Properties predicted by machine learning for known or invented materials

CaNaSeI in R-3m was studied in ML-r2SCAN+rVV10, where its hole mass equals 1.47 m_e. Within ML-r²SCAN, Ca$_{3}$V$_{4}$O$_{13}$ in C2/c is found to have a hole mass of 10.9 m_e. Within ML-r2SCAN+rVV10, WTeSe in Cm is found to have a hole mass of 0.91 m_e. CaPtTeO6 in P312 was studied in ML-r²SCAN, where its hole mass equals 4.5 m_e. Within ML-r2SCAN+U, Cs$_{3}$Cu$_{5}$O$_{4}$ in P2$_{1}$ is found to have a hole mass of 7.3 m_e. Within ML-r2SCAN+rVV10, KSn$_{3}$Ge$_{6}$SbTe$_{11}$ in R3m is found to have a hole mass of 0.236 m_e. CuMg$_{14}$NiO$_{16}$ in Pmmm was studied in ML-r2SCAN+U, where its hole mass equals 3.9 m_e. Within ML-r2SCAN+U, AuInF$_{6}$ in P-1 is found to have a hole mass of 6.2 m_e.